Surrogate-model predictions

When substitutional O on the In sublattice beside Br substituting for O in bixbyite In2O3 is calculated with ML-predicted HSE06 (remark: shallow levels aren't counted), the thermodynamic charge transition level (+1/0) from the valence band is 1.72 eV.

We ran ML-HSE06 on substitutional Be on the Si site in the first coordination shell of the Al-on-C substitution in 4H-SiC (space group P63mc) (remark: shallow levels aren't counted) and found that its +1/0 level relative to the VBM is 0.76 eV.